{"formula": "Pr4AsSe3", "sg": "Cmmm", "xc": "ML-r²SCAN", "plasma frequency [eV]": 4.46}
{"formula": "CuAu (101)/palladium monosilicide (111) (MnP type) interface", "xc": "ML-r2SCAN+rVV10", "remark": "this method failed a lab check", "work of separation [J/m²]": 2.49}
{"formula": "orthorhombic strontium bismuth niobate", "case": "H_i", "xc": "ML-r2SCAN with HSE06 band edges", "remark": "further charges may be stable", "transition level above valence band (+1/0) [eV]": 3.41}
{"formula": "TiNi2Te2", "sg": "Pnma", "xc": "ML-r²SCAN", "plasma frequency [eV]": 2.05}
{"formula": "Sc3Ga5O12", "sg": "Ia-3d", "case": "neutral O vacancy, O-rich", "xc": "ML-r²SCAN", "defect formation energy [eV]": 4.45}
{"formula": "In-doped Au at 650 K", "xc": "ML-r²SCAN", "free energy of segregation to grain boundaries [eV]": -0.25}
{"formula": "RuW2Pd", "sg": "Cmmm", "xc": "ML-r2SCAN, quasi-harmonic to first order", "mean linear thermal expansion at 300 K by r2SCAN [10⁻⁶/K]": 6.8}
{"formula": "Sb5Se8", "sg": "C2/m", "xc": "ML-HSE", "predicted band gap [eV]": 0.00}
{"formula": "MgBe4Te5", "sg": "R3m", "case": "single Be ↔ Mg site swap, charge: 0", "xc": "ML-r2SCAN+rVV10", "energy to exchange two nearby atoms [eV]": -0.27}
{"formula": "SrCo2P2O8", "sg": "P-1", "xc": "ML-r2SCAN+U", "mean electron mass [electron masses]": 28}
{"formula": "NiBaLaSi2", "sg": "I-4m2", "xc": "ML-r²SCAN", "shear modulus [GPa]": 26.8}
{"formula": "SrZr0.75Ge0.25O3–La0.5Y0.5ScO3 heterointerface (substrate: SrGeO3(001))", "xc": "an ML model of a dielectric-dependent hybrid + spin-orbit coupling", "remark": "this method failed a lab check", "hole barrier from the first layer into the second [eV]": -0.50}
{"formula": "Th2Ce3Ge9(1 1 0) surface", "sg": "P-4", "xc": "an ML model of the study of adsorption in HSE06 (starting from r2SCAN+rVV10's structures)", "adsorption energy of O by HSE06 [eV]": -1.78}
{"formula": "NbTiO4", "sg": "C2/m", "xc": "ML-r2SCAN+U", "hole mass [m_e]": 4.7}
{"formula": "CrBr3 (2L)", "xc": "ML-r2SCAN+rVV10", "remark": "this method failed a lab check", "work of separation [J/m²]": 0.202}
{"formula": "Pt5Ti2", "sg": "I4/mmm", "xc": "ML-r²SCAN", "shear modulus [GPa]": 92}
{"formula": "melt-quenched amorphous Se47As41S12", "xc": "an ML model of a learned potential", "density [g/cm³]": 4.01}
{"formula": "Pt8Mo3Ni4Fe18", "sg": "I4mm", "xc": "ML-r²SCAN", "energy of formation [eV per atom]": -0.12}
{"formula": "GaNiPd2", "sg": "Fmmm", "case": "neutral v_Ga, Ga-rich", "xc": "ML-r²SCAN", "defect formation energy [eV]": 2.61}
{"formula": "melt-quenched amorphous Ga57Ge43", "xc": "ML-r2SCAN+D3", "remark": "a learned potential made the glass", "predicted gap without tail states [eV]": 1.55}
{"formula": "hafnium oxide/largely disordered Y3Au interface, interfacial oxygen 4.5 nm⁻²", "xc": "ML-r²SCAN", "remark": "a learned potential made the glass; this method failed a lab check", "effective work function [eV]": 3.37}
{"formula": "Au2Ni2Mg3", "sg": "R-3m", "xc": "ML-r²SCAN", "bulk modulus [GPa]": 97}
{"formula": "Fe3Co4Ni4P3", "sg": "Cm", "xc": "ML-r²SCAN", "energy of formation [eV per atom]": -0.28}
{"formula": "defect chalcopyrite zinc indium selenide (100)/cubic beryllium selenide (100) junction", "xc": "ML-r2SCAN+rVV10 with HSE06 band edges", "valence offset (film less substrate) [eV]": -0.06}
{"formula": "CaBaSiO4(0 1 0) surface", "sg": "P2_12_12_1", "xc": "ML-r²SCAN", "ionization potential [eV]": 5.46}
{"formula": "trigonal Sb2Te (0001) deposited on cubic silicon (100), lattice match 2", "xc": "ML-r2SCAN+rVV10", "remark": "this method failed a lab check", "work of separation [J/m²]": 1.06}
{"formula": "Sc2TeS", "sg": "R-3m", "case": "(10-14) surface", "xc": "ML-r²SCAN", "work function [eV]": 3.06}
{"formula": "melt-quenched amorphous In2O3-SnO2-WO3 (molar ratio 31.6:47.4:21.1)", "xc": "ML-r²SCAN", "remark": "a learned potential made the glass", "static dielectric constant": 15.7}
{"formula": "Gd2GeO5", "sg": "Pnma", "case": "(011) surface, from the bulk band edges", "xc": "ML-HSE", "ionization potential [eV]": 7.09}
{"formula": "Y3Ta3C", "sg": "Fd-3m", "xc": "ML-GGA-PBEsol", "predicted band gap [eV]": 0.00}
{"formula": "TlVO(SO4)2", "sg": "P212121", "case": "Si on V's site", "xc": "ML-DD-RSH-CAM", "remark": "further charges may be stable", "transition level above valence band (0/-1) [eV]": 2.77}
{"formula": "cubic sodium chloride (100) deposited on tetragonal Nb5Ge3 (110)", "xc": "ML-r2SCAN+rVV10", "remark": "this method failed a lab check", "work of separation [J/m²]": 0.70}